According to ML-r2SCAN+rVV10, AgMg(110) on a Sn-ended orthorhombic perovskite-type CaSnO3(010) substrate (remark: this method failed a lab check) has a work of separation W_sep of 1.95 J/m2.
At the ML-r2SCAN+rVV10 level, Ni(001) on a CuAl2-type Ta2Si(101) substrate (remark: this method failed a lab check) shows a work of separation W_sep of 4.92 J/m2.
At the ML-r2SCAN+rVV10 level, CuZn(110) on a lithiophosphate-type Li3PO4(010) substrate (remark: this method failed a lab check) shows a work of separation W_sep of 0.48 J/m2.
According to ML-r2SCAN+rVV10, Fe(110) on a ZrO2(001) (baddeleyite type) substrate (remark: this method failed a lab check) has a work of separation W_sep of 1.93 J/m2.
At the ML-r2SCAN+rVV10 level, Nb(110) on a rutile-type SnO2(101) substrate (remark: this method failed a lab check) shows a work of separation W_sep of 4.42 J/m2.
At the ML-r2SCAN+rVV10 level, Pd(001) on a ruthenium diboride-type OsB2(110) substrate (remark: this method failed a lab check) shows a work of separation W_sep of 4.15 J/m2.
According to ML-r2SCAN+rVV10, TiN(001) on a HfO2(100) (polar orthorhombic hafnia type) substrate (remark: this method failed a lab check) has a work of separation W_sep of 1.60 J/m2.
At the ML-r2SCAN+rVV10 level, CuAu(101) on a baryte-type BaSO4(001) substrate (remark: this method failed a lab check) shows a work of separation W_sep of 0.45 J/m2.
According to ML-r2SCAN+rVV10, Ni(111) on a tugarinovite-type MoO2(100) substrate (remark: this method failed a lab check) has a work of separation W_sep of 1.95 J/m2.
At the ML-r2SCAN+rVV10 level, Hf(0001) on a MnP-type PtSi(011) substrate (remark: this method failed a lab check) shows a work of separation W_sep of 3.83 J/m2.
At the ML-r2SCAN+rVV10 level, In(101) on a rock salt-type KBr(001) substrate (remark: this method failed a lab check) shows a work of separation W_sep of 0.27 J/m2.
At the ML-r2SCAN+rVV10 level, Co(0001) on Mo-ended MoC(0001) (tungsten carbide structure) (remark: this method failed a lab check) shows a work of separation W_sep of 4.88 J/m2.
According to ML-r2SCAN+rVV10, Be(0001) on W2B(101) (CuAl2 structure) (remark: this method failed a lab check) has a work of separation W_sep of 4.22 J/m2.
According to ML-r2SCAN+rVV10, Ir(111) on a caesium chloride-type RuSi(110) substrate (remark: this method failed a lab check) has a work of separation W_sep of 4.57 J/m2.
At the ML-r2SCAN+rVV10 level, K(110) on a ζ-Fe2N-type Mo2C(110) substrate (remark: this method failed a lab check) shows a work of separation W_sep of 1.18 J/m2.
According to ML-r2SCAN+rVV10, Pd(111) on a tugarinovite-type MoO2(010) substrate (remark: this method failed a lab check) has a work of separation W_sep of 1.25 J/m2.
At the ML-r2SCAN+rVV10 level, Al3Sc(111) on a rutile-type MgF2(100) substrate (remark: this method failed a lab check) shows a work of separation W_sep of 0.38 J/m2.
According to ML-r2SCAN+rVV10, Os(0001) on a fluorite-type BaF2(110) substrate (remark: this method failed a lab check) has a work of separation W_sep of 0.46 J/m2.
At the ML-r2SCAN+rVV10 level, TiN(001) on O-ended PtCoO2(0001) (delafossite structure) (remark: this method failed a lab check) shows a work of separation W_sep of 2.96 J/m2.
According to ML-r2SCAN+rVV10, Sn(100) on a rock salt-type ZrC(110) substrate (remark: this method failed a lab check) has a work of separation W_sep of 2.70 J/m2.
At the ML-r2SCAN+rVV10 level, Ca(111) on a B-type pentoxide-type Ta2O5(111) substrate (remark: this method failed a lab check) shows a work of separation W_sep of 2.02 J/m2.
According to ML-r2SCAN+rVV10, Cu(001) on a Mn5Si3-type Ti5Si3(10−10) substrate (remark: this method failed a lab check) has a work of separation W_sep of 3.50 J/m2.
At the ML-r2SCAN+rVV10 level, Ni(111) on a SiC(11−20) (4H type) substrate (remark: this method failed a lab check) shows a work of separation W_sep of 3.38 J/m2.
According to ML-r2SCAN+rVV10, Na(110) on a Ga2O3(11−20) (corundum type) substrate (remark: this method failed a lab check) has a work of separation W_sep of 1.33 J/m2.
According to ML-r2SCAN+rVV10, Na(110) on a Ti-ended aluminium diboride-type TiB2(0001) substrate (remark: this method failed a lab check) has a work of separation W_sep of 1.44 J/m2.
According to ML-r2SCAN+rVV10, Tl(0001) on a CuAl2-type Mo2B(101) substrate (remark: this method failed a lab check) has a work of separation W_sep of 2.12 J/m2.
According to ML-r2SCAN+rVV10, Ru(0001) on a CuAl2-type W2B(101) substrate (remark: this method failed a lab check) has a work of separation W_sep of 5.51 J/m2.
At the ML-r2SCAN+rVV10 level, Tl(0001) on a Ti-ended 211 MAX-type Ti2SC(0001) substrate (remark: this method failed a lab check) shows a work of separation W_sep of 2.44 J/m2.
At the ML-r2SCAN+rVV10 level, Al3Sc(111) on a wurtzite-type ZnO(10−10) substrate (remark: this method failed a lab check) shows a work of separation W_sep of 1.80 J/m2.
According to ML-r2SCAN+rVV10, RuAl(110) on Ta-ended TaN(0001) (tungsten carbide structure) (remark: this method failed a lab check) has a work of separation W_sep of 5.55 J/m2.
According to ML-r2SCAN+rVV10, Pd(001) on B-ended ReB2(0001) (rhenium diboride structure) (remark: this method failed a lab check) has a work of separation W_sep of 3.51 J/m2.
According to ML-r2SCAN+rVV10, AgMg(110) on a rhombohedral trifluoride-type AlF3(10−10) substrate (remark: this method failed a lab check) has a work of separation W_sep of 0.55 J/m2.